Neural-network predictions for real and hypothetical materials (not simulated directly)

Task: estimate the ML-DFT (r2SCAN) result for Ca2AgSi3 (Fmmm).
Answer: room-temperature resistivity 48 uOhm cm

Task: estimate the ML-DFT (r2SCAN) result for Co3Ga (Pnma).
Answer: room-temperature resistivity 20.4 uOhm cm

Task: estimate the ML-DFT (r2SCAN) result for ordered Zr0.5Ti0.5N (Pm-3m).
Answer: room-temperature resistivity 23.5 uOhm cm

Q: What does ML-DFT (PBEsol) give for V2B (Fddd)?
A: The room-temperature resistivity is 25.6 uOhm cm.